A fitted model's guesses for real and hypothetical materials (not simulated directly).

Calculations on a hexagonal Ti₂AlC(0001)/rhombohedral YOF(0001) stack with ML-r²SCAN+rVV10 (remark: this method failed a lab check) yield a work of separation W_sep of 1.0 J/m².
Calculations on a rhombohedral RbNdS₂(0001)/tetragonal Nd₂O₂Te(103) stack with ML-r²SCAN+rVV10 (remark: this method failed a lab check) yield a work of separation W_sep of 0.2 J/m².